formula  space group  theory  result
Bi₂Sn₂Sr  C2/m, No. 12  ML-r2SCAN+rVV10  elastic constant (C13) 27 GPa
Al2Zn9Ga4O18  I4/mmm  ML-PBE0, of the electrons alone, at long wavelengths  refractive index 1.92